Ni (P63/mmc), dilute P solute by ML-r²SCAN => impurity solution energy relative to its pure element -1.01 eV
a-Si–As–S (11 at.% Si, 26 at.% As and 63 at.% S) by ML-r2SCAN+D3 (remark: a learned potential made the glass) => formation energy per atom (ΔEf) -0.26 eV/atom